Approximate values: calculated results with some random noise added.

The approximate HSE06 data give the top of the highest hop in which the guest moves for F migration by the vacancy mechanism in Al2O3 (R-3c, corundum, on O's site, paired with a vacancy of O, charge +1) (remark: At the highest saddle the closed shell isn't the lowest electronic state) as 4.7 eV.
This section concerns vacancy-assisted diffusion of substitutional Be on Al sites in AlN (P6_3mc, #186, wurtzite, 4- charge state) (remark: The guest and the vacancy have formal charges of one sign, so they may repel, and be kept together only by the definition), whose top of the highest hop in which the guest moves in approximate r2SCAN is about 2.00 eV.
Note that the approximate HSE06 top of the highest hop in which the guest moves for vacancy-assisted diffusion of substitutional Si on Hf sites in HfO2 (Pca2_1, #29, polar orthorhombic, 4- charge state) is about 2.81 eV.
If approximate HSE06 is used for F migration by the vacancy mechanism in SiO2 (P3221, α-quartz, on O's site, paired with a vacancy of O, charge +1) (remark: r2SCAN's barrier changed by +0.31 eV from the smaller supercell to the larger, so it may not be converged in the cell's size; The r2SCAN search in 72 sites also met a path whose top is at only about 4.1 eV; At the highest saddle the closed shell isn't the lowest electronic state), the resulting top of the highest hop in which the guest moves is 4.18 eV.
In the approximate r2SCAN description of vacancy-assisted diffusion of substitutional Si on La sites in La2O3 (P-3m1, #164, hexagonal, 2- charge state) (remark: The lowest form's or the saddle's largest moves, in the smaller cell and then in HSE06, add up to over 0.8 Å, so HSE06's value is less sure), the top of the highest hop in which the guest moves is 2.68 eV.
The table lists the approximate r2SCAN top of the highest hop in which the guest moves for Co migration by the vacancy mechanism in Ni (Fm-3m, fcc, on Ni's site, paired with a vacancy of Ni) as 1.45 eV.
We consider vacancy-assisted diffusion of substitutional O on N sites in AlN (P6_3mc, #186, wurtzite, 2+ charge state) (remark: The guest and the vacancy have formal charges of one sign, so they may repel, and be kept together only by the definition), for which the approximate r2SCAN top of the highest hop in which the guest moves is 4.2 eV.
Applied to Zn migration by the vacancy mechanism in Au (Fm-3m, fcc, on Au's site, paired with a vacancy of Au), approximate r2SCAN gives the top of the highest hop in which the guest moves as about 0.1 eV.
Checked the approximate HSE06 top of the highest hop in which the guest moves for vacancy-assisted diffusion of substitutional N on Si sites in SiC (P6_3mc, #186, 4H, 1+ charge state) (remark: In r2SCAN a form with the empty site further from the guest, or the host further rearranged, lies up to 0.9 eV below the lowest compact form; In r2SCAN the search met a form with two or more host atoms on other elements' sites, 7.3 eV under the path's top; The program warned of excitonic_instability at the lowest form or on the highest hop, so an electronic state may not be the lowest; At the highest saddle the closed shell isn't the lowest electronic state) and got about 7.3 eV.
Based on approximate HSE06, the top of the highest hop in which the guest moves for vacancy-assisted diffusion of substitutional As on N sites in Si2N2O (Cmc2_1, #36, orthorhombic, 1+ charge state) (remark: The program warned of excitonic_instability at the lowest form or on the highest hop, so an electronic state may not be the lowest; At the highest saddle the closed shell isn't the lowest electronic state) is estimated at about 3.9 eV.
The entry for vacancy-assisted diffusion of substitutional Sn on Ir sites in Ir (Fm-3m, #225, fcc) records the approximate r2SCAN top of the highest hop in which the guest moves as 0.93 eV.
According to approximate r2SCAN, the top of the highest hop in which the guest moves for N migration by the vacancy mechanism in MgO (Fm-3m, rock-salt, on O's site, paired with a vacancy of O, charge -1) equals about 5.65 eV.
The approximate r2SCAN result for the top of the highest hop in which the guest moves of vacancy-assisted diffusion of substitutional Sn on Si sites in SiC (P6_3mc, #186, 4H, neutral charge state, unpaired electrons: 2) is about 4.22 eV.
For the top of the highest hop in which the guest moves of vacancy-assisted diffusion of substitutional Ga on Al sites in Al2O3 (C2/m, #12, θ-phase, 3- charge state), approximate HSE06 yields 2.80 eV.
The top of the highest hop in which the guest moves that approximate HSE06 assigns to vacancy-assisted diffusion of substitutional Ca on Zn sites in ZnSe (F-43m, #216, zinc-blende, 2- charge state) (remark: The r2SCAN search in 128 sites also met a path whose top is at only about 1.3 eV) is 0.1 eV.
Approximate r2SCAN | vacancy-assisted diffusion of substitutional Y on La sites in La2O3 (P-3m1, #164, hexagonal, 3- charge state) | top of the highest hop in which the guest moves | about 1.40 eV
For the top of the highest hop in which the guest moves for vacancy-assisted diffusion of substitutional Cu on Ti sites in TiN (Fm-3m, #225, rock-salt), the approximate r2SCAN value is 0.70 eV.
The approximate HSE06 functional places the top of the highest hop in which the guest moves for vacancy-assisted diffusion of substitutional F on O sites in Al2O3 (C2/m, #12, θ-phase, 1+ charge state) (remark: At the highest saddle the closed shell isn't the lowest electronic state) at 3.1 eV.
